Predictions of a model fitted to DFT for known or invented materials.

crystal; space group; case; functional; remark; result
ScAg on ZnO(000-1); -; -; ML-r2SCAN with HSE06 band edges; this method failed a lab check; n-type SBH -0.10 eV
SrLi2SiSe4(0 1 0) surface; I222, no. 23; from the bulk band edges; ML-r2SCAN+rVV10; -; ionisation energy 5.89 eV
Ni9Be3Si4(1 1 0) surface; Pm-3m, no. 221; -; ML-r²SCAN; -; specific surface energy 1.70 J m⁻²
Rh (001)/KMgF3 (110) (cubic perovskite type); -; -; ML-r2SCAN+rVV10; this method failed a lab check; separation work 0.70 J m⁻²
Sr2Si; Fm-3m, no. 225; -; ML-r²SCAN; -; hole effective mass 1.87 m0
Mn9FeCo8In18; C2/m, no. 12; -; ML-PBEsol; -; enthalpy of formation 0.11 eV per atom
R-3c NdAlO3(11-20) on R-3c Al2O3(01-12), fit 2; -; -; ML-r2SCAN+rVV10; this method failed a lab check; ideal work of separation (W_sep) 2.01 J m⁻²
BaCuN; P4_2/mmc, no. 131; neutral Va_N, N-rich chemical potentials; ML-r²SCAN; -; E_f 2.09 eV
amorphous Si60B40 oxynitride with 42% N; -; -; ML-r2SCAN with HSE06's shift; "a learned potential made the glass; this method failed a lab check"; predicted Tauc gap 5.21 eV
ordered Sr1.5Ca0.5Pd(5 1 -1) surface; C2/m, no. 12; -; ML-r2SCAN+rVV10; -; work function Φ 2.69 eV
HoFe2Al(10-10) surface; P6_3/mmc, no. 194; -; ML-RPBE; -; RPBE-calculated adsorption energy E_ads for OH -1.90 eV
a-SiO2/(U,Ta)O_x/a-HfO2 (U:Ta = 75:25 in the interlayer); -; -; ML-r²SCAN; "a learned potential made the glass; this method failed a lab check; the HfO2 is largely crystalline"; ΔVt -0.260 V
B3Ag2Al3(0 2 3) surface; Cmcm, no. 63; -; ML-r²SCAN; -; specific surface energy 1.12 J m⁻²
In0.125Ga0.875P/Al0.4375Ga0.5625As on GaAs(001); -; -; ML-HSE06+SOC; this method failed a lab check; valence band offset (In0.125Ga0.875P relative to Al0.4375Ga0.5625As) -0.08 eV
CuNi3GeF12; P-1, no. 2; -; ML-r2SCAN+U; -; hole effective mass 19.9 m0
Cd2Cu15Si6SeS4; C2/m, no. 12; -; ML-r2SCAN+rVV10; without LO-TO splitting; maximum zone-center phonon frequency (no LO-TO splitting) 450 1/cm